# Values estimated by a neural network (not calculations)

ZnS0.5Te0.5/Si0.03125Ge0.96875 heterojunction (substrate: In0.375Ga0.625P(001)); ML-HSE06 with spin–orbit coupling (remark: this method failed a lab check); valence band discontinuity ΔE_v (positive if higher in ZnS0.5Te0.5): -0.99 eV